Learned estimates of DFT results for real and hypothetical materials:

At the ML-DFT (r2SCAN) level, a neutral O vacancy in Sr2Ru7O18 (P-1, no. 2) (under oxygen-rich conditions) shows a defect formation energy of 2.52 eV.
At the ML-r²SCAN+U level, LaMnF6 (C2/c) shows a bulk modulus of 57 GPa.